The following values are all machine-learning estimates of the named functional's results, rather than calculations or measurements. Some random noise has been added.

Next is B-terminated NbB<sub>2</sub>(0001) (aluminium diboride structure) coated with Cd(0001), with 5.2e14 sulfur atoms per square centimetre at the boundary (remark: this method has passed no lab check, and failed one on pairs that react), where surrogate r2SCAN+rVV10 puts the interfacial work of separation (both surfaces relaxed, impurity retained by the one that binds it more strongly) at 0.97 J/m2.
In surrogate DFT (r2SCAN), the work of separation associated with the Al(111)/SrF<sub>2</sub>(110) (fluorite structure) boundary decorated with a sheet density of 7.1e14 chromium atoms per cm² (remark: not checked against measurements) is 0.2 J/m2.
[surrogate DFT (r2SCAN)] The work of separation (relaxed, with the impurity staying on whichever surface gives the lower energy) for MgAl<sub>2</sub>O<sub>4</sub>(001) (spinel structure) covered first with sulfur at a coverage of 0.89 ML and then with Ta(110) (remark: not checked against measurements) is about 0.32 J/m2.
For a film of Al<sub>3</sub>Sc(111) on SiC(11-20) (4H structure) with chromium at 1/3 monolayer coverage at the interface (remark: not checked against measurements), surrogate DFT (r2SCAN) gives the work of separation (relaxed, with the impurity staying on whichever surface gives the lower energy) as 2.91 J/m2.
Within the surrogate r2SCAN+rVV10 approximation, the relaxed work of separation for CuAu(101)/Cu<sub>2</sub>O(111) (cuprite structure) with hydrogen at a coverage of 1/4 ML between film and substrate (remark: this method failed a lab check: a work of adhesion's change between two substrates) takes the value 1.36 J/m2.
Next is the Al(111)/SrF<sub>2</sub>(110) (fluorite structure) interface with silicon impurities at 4.3e14 cm⁻² (remark: not checked against measurements), where surrogate DFT (r2SCAN) puts the relaxed work of adhesion at 0.09 J/m2.
For Ag(111) bonded to OsO<sub>2</sub>(101) (rutile structure) with boron at a coverage of 0.69 ML in between (remark: not checked against measurements), we find the surrogate DFT (r2SCAN) relaxed film-substrate work of separation to be 1.1 J/m2.
Surrogate DFT (r2SCAN) puts the interfacial work of separation (both surfaces relaxed, impurity retained by the one that binds it more strongly) for O-terminated PtCoO<sub>2</sub>(0001) (delafossite structure) covered first with an amount of carbon equivalent to 1.10 ML and then with Au(001) (remark: not checked against measurements) at about 0.6 J/m2.
Result for a layer of Rh(111) on a substrate of Al<sub>2</sub>O<sub>3</sub>(0001) (corundum structure) with hydrogen at 11.5 atoms per nm² sandwiched between them (remark: this method failed a lab check: a work of adhesion's change between two substrates), surrogate r2SCAN+rVV10 level, impurity-modified work of separation: about 0.7 J/m2.
Question: For a layer of Sn(100) on a substrate of Co-terminated CoSi(111) (FeSi structure) with 8.3e14 titanium atoms per square centimetre sandwiched between them (remark: this method has passed no lab check, and failed one on pairs that react), what is the relaxed work of separation (cost per unit area of detaching the film, with the impurity on the more favourable face) in surrogate r2SCAN+rVV10? Answer: 2.9 J/m2.
Here the work of separation (relaxed, with the impurity staying on whichever surface gives the lower energy) for Ta-terminated TaN(0001) (ε-TaN structure) coated with Ni(111), with 1.0e15 atoms/cm² of hydrogen at the boundary (remark: this method has passed no lab check, and failed one on pairs that react) is given by surrogate r2SCAN+rVV10 as about 3.21 J/m2.
For the relaxed film-substrate work of separation for SiO<sub>2</sub>(111) (α-cristobalite structure) coated with Sn(100), with 8.6e14 oxygen atoms per square centimetre at the boundary (remark: not checked against measurements), the surrogate DFT (r2SCAN) value is 0.6 J/m2.
For a system consisting of Pt(111) on SnO<sub>2</sub>(101) (rutile structure) with fluorine impurities at 2.8e14 cm⁻² between them (remark: not checked against measurements), the surrogate DFT (r2SCAN) work of separation is about 1.2 J/m2.
The surrogate r2SCAN+rVV10 value of the relaxed work of separation (cost per unit area of detaching the film, with the impurity on the more favourable face) for the Ag(111)/WSi<sub>2</sub>(001) (molybdenum disilicide structure) stack with 12.2 atoms of nitrogen per square nanometre between the layers (remark: this method has passed no lab check, and failed one on pairs that react) is 1.0 J/m2.
According to surrogate r2SCAN+rVV10, the relaxed work of separation for an interface holding chlorine impurities at 1.1e15 cm⁻² between Nb(110) and Ta-terminated TaN(0001) (tungsten carbide structure) (remark: this method has passed no lab check, and failed one on pairs that react) equals 0.9 J/m2.
The relaxed work of separation (impurity left on the energetically preferred surface) for the interface between Ni(111) and ZrO<sub>2</sub>(100) (polar orthorhombic hafnia structure) containing sulfur at a coverage of 0.40 ML (remark: not checked against measurements), according to surrogate DFT (r2SCAN), is 0.2 J/m2.
